{"compound": "LaScO3/La0.5Y0.5ScO3 heterostructure on K0.5Ag0.5TaO3(001)", "method": "an ML model of a dielectric-dependent hybrid+SOC", "remark": "this method failed a lab check", "hole barrier from the first layer into the second [eV]": 0.00}
{"compound": "Ti2Ga contact on GaP(001)", "method": "ML-r2SCAN with HSE06 band edges", "remark": "this method failed a lab check", "electron barrier [eV]": 1.06}
{"compound": "MnRu3In3", "space_group": "R-3m", "method": "ML-r2SCAN", "formation energy [eV per atom]": -0.06}
{"compound": "Ti3SnN(110) surface", "space_group": "Cmcm", "method": "ML-PBEsol", "work function [eV]": 3.86}
{"compound": "GaAs0.875P0.125/GaAs0.875Sb0.125 heterostructure on Ge0.96875Sn0.03125(001)", "method": "ML-HSE06+SOC", "remark": "this method failed a lab check", "electron barrier from the first layer into the second [eV]": -0.10}
{"compound": "amorphous Al60Ta24Si16 oxide", "method": "an ML model of a learned potential", "density [g/cm³]": 4.17}
{"compound": "La7Ru3", "space_group": "Pnma", "method": "ML-r2SCAN", "predicted band gap [eV]": 0.00}
{"compound": "Zr2Co2Si2C", "space_group": "C2/m", "method": "ML-r2SCAN", "predicted band gap [eV]": 0.00}
{"compound": "ScPd contact on diamond(001)", "method": "ML-r2SCAN", "interface energy [J/m²]": 2.92}
{"compound": "Sr2H3Cl", "space_group": "P-3m1", "method": "ML-HSE06", "predicted band gap [eV]": 3.01}
{"compound": "melt-quenched amorphous SiMgOxNy (Si:Mg = 73:27, O:N = 72:28)", "method": "ML-r2SCAN", "remark": "a learned potential made the glass", "formation energy [eV/atom]": -2.33}
{"compound": "K2SiO2(OH)2·5H2O", "space_group": "P2_1", "method": "ML-r2SCAN+rVV10", "remark": "without LO-TO splitting", "highest zone-center phonon [cm⁻¹]": 3695}
{"compound": "Re19Ge5(10-10) surface", "space_group": "P-3", "method": "ML-r2SCAN", "work function [eV]": 4.72}
{"compound": "FrSc(SeO4)2", "space_group": "P-3", "method": "ML-r2SCAN", "hole mass [m_e]": 7.5}
{"compound": "BaMo4O8(PO4)2", "space_group": "I-42m", "system": "substitutional nitrogen impurity at the oxygen site", "method": "ML-r2SCAN with HSE06 band edges", "remark": "further charges may be stable", "transition level above valence band (+1/0) [eV]": 0.72}
{"compound": "Na20Sr10GeSi8O36(O2)2", "space_group": "P1", "method": "ML-HSE06", "predicted band gap [eV]": 4.79}